Neural-network predictions for real and hypothetical materials (not calculations)

SrCa₂Ta₃N₃O₆ [#140] was studied in ML-r2SCAN meta-GGA, where its estimated smallest direct band-gap energy Eg,dir equals 1.15 eV.
Within ML-HSE06 hybrid DFT, K2CaSiO4 [Pca21] is found to have an estimated smallest direct band-gap energy Eg,dir of 5.53 eV.